Surrogate-model predictions

PtGe(001) [Pnma] grown on Co₂Si(001) [Pnma] by ML-estimated r2SCAN+rVV10 => work of separation W_sep 2.91 J/m2
NdMg₂(100) [Fd3̄m] grown on Cu₂SiS₃(010) [Cc] by ML-estimated r2SCAN+rVV10 (remark: this method failed a lab check: work of separation) => work of separation W_sep 1.95 J/m2
BaTiF₆(011̄2) [R3̄m] grown on BeSe(100) [F4̄3m] by ML-estimated r2SCAN+rVV10 => work of separation W_sep 0.8 J/m2
TaTe₂(201̄) [C2/m] grown on Ta₂N(101̄0) [P3̄1m] by ML-estimated r2SCAN+rVV10 => work of separation W_sep 1.55 J/m2
Fm-3m ZrB12(110) on R-3c Ga2O3(01-12) by ML-estimated r2SCAN+rVV10 (remark: this method failed a lab check: work of separation) => work of separation W_sep 2.64 J/m2
Nb₃Sn(100) [Pm3̄n] grown on Cs₂SnCl₆(100) [Fm3̄m] by ML-estimated r2SCAN+rVV10 (remark: this method failed a lab check: work of separation) => work of separation W_sep 0.52 J/m2
P63/mmc Sm(0001) on F-43m TbNiSb(110) by ML-estimated r2SCAN+rVV10 (remark: this method failed a lab check: work of separation) => work of separation W_sep 2.22 J/m2
ZnGeO₃(0001) [R3̄] grown on Li₂Se(111) [Fm3̄m] by ML-estimated r2SCAN+rVV10 => work of separation W_sep 1.22 J/m2